Rough figures, taken from calculations and perturbed at random.

Using approximate r2SCAN with HSE06 band edges, we find that the electron barrier for Mg on BP(001) (remark: this method failed a lab check: a barrier's change between two contacts on one III–V crystal; this method failed a lab check: a barrier's change between two nitrides or other such compounds on Si or Ge) is 0.80 eV.
Question: For SrSn(010) on top of Sb2TeSe2(0001) (remark: this method failed a lab check: a barrier's change between two metals on one substrate), what is the electron barrier in approximate r2SCAN+rVV10 with HSE06 band edges? Answer: -0.2 eV.
For ZrSi2/InAlAs2(001) (remark: this method failed a lab check: a barrier's change between two contacts on one III–V crystal; this method failed a lab check: a barrier's change between two nitrides or other such compounds on Si or Ge), approximate r2SCAN with HSE06 band edges gives the electron barrier as 0.42 eV.
The electron barrier obtained with approximate r2SCAN with HSE06 band edges for Cu2As on GaAs(001) (remark: this method failed its lab check) is about 1.3 eV.
For the electron barrier for P42/mnm IrO2(110) on P-4m2 InGaSb2(001) [zincblende (100)] (remark: this method failed a lab check: a barrier's change between two metals on one substrate), the approximate r2SCAN+rVV10 with HSE06 band edges value is 0.3 eV.
Note that the approximate r2SCAN+rVV10 with HSE06 band edges electron barrier for NbB2(10-11) on top of InN(10-10) (remark: this method failed a lab check: a barrier's change between two metals on one substrate) is about -0.5 eV.
Entry for Gd3Si5 on Si(001), with segregated B (remark: this method failed its lab check; 4f levels left out): approximate r2SCAN with HSE06 band edges electron barrier = about 0.28 eV.
With approximate r2SCAN with HSE06 band edges, the electron barrier for Ti3Cu4/3C-SiC(001) (remark: this method failed its lab check) is about -0.3 eV.
Our approximate r2SCAN+rVV10 with HSE06 band edges estimate of the electron barrier for Ru(0001) on CaF2(111) (fluorite structure) is 3.5 eV.
At the approximate r2SCAN+rVV10 with HSE06 band edges level, the electron barrier for rock-salt NbN(100) on top of RbTbS2(10-14) (remark: this method failed a lab check: a barrier's change between two metals on one substrate; 4f levels left out) is about 0.23 eV.
Entry for ErSi/AlGaSb2(110) (remark: this method failed a lab check: a barrier's change between two contacts on one III–V crystal; this method failed a lab check: a barrier's change between two nitrides or other such compounds on Si or Ge; 4f levels left out): approximate r2SCAN with HSE06 band edges electron barrier = about 0.77 eV.
The approximate r2SCAN+rVV10 with HSE06 band edges prediction for the electron barrier of TiSi(110) on top of Si(100) (remark: this method failed a lab check: a barrier's change between two metals on one substrate) is 0.36 eV.
Approximate r2SCAN+rVV10 with HSE06 band edges | Ta(111) on top of In4Sn3O12(001) (remark: this method failed a lab check: a barrier's change between two metals on one substrate) | electron barrier | -0.6 eV
